According to ML-r2SCAN with HSE06's shift, amorphous Ta61Bi33Nb6 oxide (remark: a learned potential made the glass; this method failed a lab check) has a predicted optical band gap E$_g$ from the Tauc plot of 4.17 eV.